Sr4Y8Al in C2/m, no. 12 was studied in ML-r2SCAN, where its plasma frequency equals 1.30 eV. Tb2Ca3Ge7 in P-62m was studied in ML-r2SCAN, where its plasma frequency equals 3.07 eV.